Estimated by a model fitted to DFT

compound; functional; remark; work of separation [J/m²]
calcium (001) on top of Mg-terminated potassium magnesium fluoride (001) (cubic perovskite structure); estimated r2SCAN+rVV10; this method failed a lab check: a work of adhesion's change between two substrates; 0.42
Fm-3m thorium monophosphide (100) deposited on P2_1/c TlAsS2 (001); estimated r2SCAN+rVV10; this method failed a lab check: work of separation; 1
Pm-3m AuZn (110) deposited on P4_2/mnm titanium dioxide (110); estimated r2SCAN+rVV10; this method failed a lab check: work of separation; 0.85
I-42d copper indium diselenide (110) deposited on Fm-3m sodium chloride (100); estimated r2SCAN+rVV10; -; 0.29
Pm-3m LaMg (100) deposited on P6/mmm SrPd5 (0001); estimated r2SCAN+rVV10; -; 3.85
Fm-3m SrSe(100) on P-3m1 CaMg2Bi2(10-11); estimated r2SCAN+rVV10; -; 0.64
Fm-3m Pt(111) on Fm-3m Ba2MgWO6(111); estimated r2SCAN+rVV10; this method failed a lab check: work of separation; 1.32
P4/mmm TiAlN2 (001) [rock salt (100)] deposited on Cmcm nickel monoboride (110); estimated r2SCAN+rVV10; -; 3.12
I4/mmm Gd2BiO2 (101) deposited on P6_3mc indium nitride (10-10); estimated r2SCAN+rVV10; this method failed a lab check: work of separation; 1.28
aluminum (001) on top of tellurium dioxide (101) (paratellurite structure); estimated r2SCAN+rVV10; this method failed a lab check: a work of adhesion's change between two substrates; 1.84
P6/mmm HfB2(11-20) on Pbam Ti9Se2(010); estimated r2SCAN+rVV10; -; 2.97
Fd-3m ZrW2 (111) deposited on Pm-3m TbMg (110); estimated r2SCAN+rVV10; -; 3.18